Estimated by a model fitted to DFT

1. 4H-SiC [P63mc], Ag on C's site next to Sc on Si's site: surrogate HSE06 (remark: shallow levels aren't counted) (-1/-2) level relative to the valence band maximum 1.99 eV